MgSe (Fm-3m), Zn on Mg's site by ML-r2SCAN with HSE06 band edges (remark: further charges may be stable) => transition level above valence band (0/-1) 2.85 eV
LiNb$_3$O$_8$ (Cmcm, orthorhombic), interstitial hydrogen atom (H$_{\mathrm{i}}$), at the chemical potential limit most favorable to the defect by ML-r2SCAN with HSE06 band edges (remark: further charges may be stable) => formation energy with Fermi level in mid gap -0.64 eV
Nb8AlN4 (C2/m) by ML-r²SCAN => estimated band gap 0.00 eV
C$_9$H$_8$N$_4$ (P2$_1$, monoclinic) by ML-r2SCAN+rVV10 => mean electron effective mass 5.8 electron masses
(10$\bar{1}$1)-oriented ThNiGe surface (P6$_3$/mmc, hexagonal) by ML-r²SCAN => adsorption energy of OOH by r2SCAN 1.67 eV
(011)-oriented Nb$_4$Si$_2$Ni surface (Pmma, orthorhombic) by an ML model of the study of adsorption in HSE06+D4 (starting from r2SCAN's structures) => adsorption energy of CO by HSE06+D4 -2.86 eV
film of NbPt$_2$ on c-BN(110) by ML-r2SCAN with HSE06 band edges (remark: this method failed a lab check) => electron barrier 3.14 eV
Bi$_2$Ge$_3$Te$_6$ (R$\bar{3}$m, rhombohedral) by ML-r2SCAN+rVV10 (remark: without LO-TO splitting) => highest zone-center phonon frequency 167 cm⁻¹
MnPd$_3$Pt (Cmcm, orthorhombic) by ML-r²SCAN => bulk modulus 181 GPa
Sr$_3$Hg$_2$Sc$_2$O$_5$S$_2$ (P2$_1$, monoclinic) by ML-r2SCAN+rVV10 => shear modulus 32.8 GPa
KRa5Zr5NbO18 (Pmmm) by ML-r²SCAN (remark: without LO-TO splitting) => highest zone-center phonon frequency 805 cm⁻¹
Sr$_2$Al$_5$RhAu$_3$ (P2$_1$/m, monoclinic) by ML-r²SCAN => formation energy -0.71 eV per atom
Zr$_{28}$Zn$_3$Cr$_7$Rh$_{21}$Au$_2$ (P$\bar{1}$, triclinic) by ML-r²SCAN => shear modulus 56 GPa
C$_{18}$H$_{13}$ISe (R3, rhombohedral) by ML-r2SCAN+rVV10 => mean electron effective mass 4.5 electron masses
La$_3$Y$_{13}$O$_{24}$ (P1, triclinic) by ML-r²SCAN => bulk modulus 142 GPa
YRh$_3$SiB (P$\bar{6}$m2, hexagonal) by ML-r²SCAN => formation energy -0.94 eV per atom